Estimates for ideal, clean interfaces

Calculations on P-6m2 TaN(10-11) on Fm-3m NdSe(100) with surrogate r2SCAN+rVV10 yield a work of separation of 2.12 J m-2.
With surrogate r2SCAN+rVV10, we obtain for a Fm-3m platinum (111)/Pm-3m ruthenium aluminide (110) stack a work of separation of 4.88 J m-2.
With surrogate r2SCAN+rVV10, we obtain for an Im-3m chromium (110)/Fd-3m MgRh$_{2}$O$_{4}$ (110) stack (remark: this method failed a lab check: work of separation) a work of separation of 4.14 J m-2.
With surrogate r2SCAN+rVV10, we obtain for a Pc Ag$_{2}$ZnSiS$_{4}$ (010)/R-3m NaRhO$_{2}$ (10-14) stack a work of separation of 0.95 J m-2.